# Neural-network predictions for real and hypothetical materials (not calculations)

We ran ML-r2SCAN on amorphous Si59Ti32Y9 oxide (remark: a learned potential made the glass) and found that its DC dielectric constant is 8.
We ran ML-r2SCAN on the (10-11) surface plane of Ag₇Li₆OF₁₀ (P-6m2) and found that its surface energy is 0.5 J/m².